compound  symmetry  system  functional  remark  result
In(101)/BaO-ended cubic perovskite-structured BaTiO3(001)  -  -  ML-r2SCAN+rVV10  this method failed a lab check  equilibrium wetting angle θeq 86 deg
Si6Pt5Ni  C2  -  ML-r2SCAN  -  plasmonic figure of merit −ε′/ε″ at 633 nm 0.02
InRh2FeLa6  R3, no. 146  -  ML-r2SCAN  -  CIELAB lightness 78.3
Pd3NaO4  Pm-3n, no. 223  -  ML-r2SCAN  -  density of states at the Fermi level 0.326 per eV per atom
CdLiKS2  P-1, no. 2  -  ML-r2SCAN+rVV10 and r2SCAN  -  intensity of the strongest IR band 279 km/mol
MnSr3Na12Ba5Te15  P-1, no. 2  temperature: 300 K  ML-r2SCAN+rVV10  -  lattice thermal conductivity at a grain size of 100 nm 0.80 W m-1 K-1
C10H10Cl2  P21, no. 4  -  ML-r2SCAN+rVV10  -  energy separation between the two highest valence bands 0.000 eV
BiAuPd6Ba2  C2/m, no. 12  -  ML-r2SCAN  -  minimum unscreened plasma energy over polarizations 2.12 eV
Ru7Se  Im-3m, no. 229  -  ML-r2SCAN  -  log-log slope of magnetic moment versus volume 5.10
CuFe6Mn  Fm-3m, no. 225  -  ML-r2SCAN  -  reflectance at the dip 52.9 %
Ac3Rh2  R-3  -  ML-r2SCAN  -  DOS at the Fermi level 0.73 per eV per atom
NaPd3H  Amm2  -  ML-r2SCAN  -  magnetic moment per atom 0.000 μB per atom
sodium hexafluorotitanate (Na2TiF6)  P321, no. 150  -  ML-r2SCAN  -  hole Fröhlich parameter αh 23.5
NpVCdO6  P-31c, no. 163  -  ML-r2SCAN shifted to the HSE06 gap  -  refractive index at 589 nm (E ⊥ c) 2.68
CuY2  Pnma, no. 62  -  ML-r2SCAN  -  13 component of the elastic stiffness tensor in Voigt notation 43 GPa
RbVH2As2O6  Cmc21, no. 36  temperature: 300 K  ML-r2SCAN+U  -  lattice thermal diffusivity 0.70 mm²/s
GaCuPd14  P4/mmm, no. 123  -  ML-r2SCAN  -  imaginary part of the interband dielectric function at 0.5 eV 107
cerium nickel borocarbide (CeNi2B2C)  I4/mmm, no. 139  -  ML-r2SCAN  -  log-log slope of magnetic moment versus volume 5.11
PtIrLa  Imma, no. 74  -  ML-r2SCAN  -  B/G ratio 2.63
ScNa7Se2  Pm-3m, no. 221  -  ML-r2SCAN  -  imaginary part of the interband dielectric function at 0.5 eV 32.0
Ni4MoPd  Cmmm, no. 65  -  ML-r2SCAN  -  minimum unscreened plasma energy over polarizations 3.15 eV
Mg4Rh3Au  I4/mmm  -  ML-r2SCAN  -  density of states at the Fermi level 0.314 per eV per atom
H9C9BrO7  P-1, no. 2  -  ML-r2SCAN+rVV10 shifted to the HSE06 gap  -  Δn at 589 nm 0.49